Estimates for ideal, clean interfaces

ML-r2SCAN+rVV10 gives C(0001) [P6_3/mmc] with a Bi(01-15) [R-3m] overlayer a work of separation per unit area of 0.28 J/m².
ML-r2SCAN+rVV10 predicts that Cu2GeTe3(010) [Imm2] with a LaPd3(110) [Pm-3m] overlayer has a work of separation per unit area of 1.82 J/m².
ML-r2SCAN+rVV10 gives Cmcm LaRh(010) on Pm-3m ScF3(110) (remark: this method failed a lab check: work of separation) a work of separation per unit area of 0.75 J/m².
ML-r2SCAN+rVV10 predicts that TiAl(101) [P4/mmm] with a TbAs(100) [Fm-3m] overlayer has a work of separation per unit area of 1.92 J/m².
ML-r2SCAN+rVV10 gives Cu3Sn(001) [Pmmn] with a Ru2Si(010) [Pnma] overlayer a work of separation per unit area of 2.87 J/m².
ML-r2SCAN+rVV10 gives PdCoO2(01-15) [R-3m] with a TiTc(100) [Pm-3m] overlayer a work of separation per unit area of 4.1 J/m².
ML-r2SCAN+rVV10 gives SrRuO3(010) [Pnma] with a V3B2(201) [P4/mbm] overlayer a work of separation per unit area of 4.3 J/m².
ML-r2SCAN+rVV10 predicts that SnSb2Te4(0001) [R-3m] with a NiSi(111) [Pnma] overlayer (remark: this method failed a lab check: work of separation) has a work of separation per unit area of 1.17 J/m².
ML-r2SCAN+rVV10 predicts that NbAs(101) [I4_1md] with an YB2(10-11) [P6/mmm] overlayer has a work of separation per unit area of 2.23 J/m².
ML-r2SCAN+rVV10 gives TaSi2(10-10) [P6_422] with a ScNi2(110) [Fd-3m] overlayer a work of separation per unit area of 4.92 J/m².
ML-r2SCAN+rVV10 gives LiAlGe(110) [F-43m] with an InP(110) [F-43m] overlayer a work of separation per unit area of 1.82 J/m².
ML-r2SCAN+rVV10 predicts that PbF2(111) [Fm-3m] with a MgCu2(111) [Fd-3m] overlayer (remark: this method failed a lab check: work of separation) has a work of separation per unit area of 1.03 J/m².